# A fitted model's guesses for materials that may not exist (not first-principles results)

According to ML-r2SCAN, Cu3SrO5 (space group P21/m, No. 11) has a heat of formation of -1.21 eV/atom.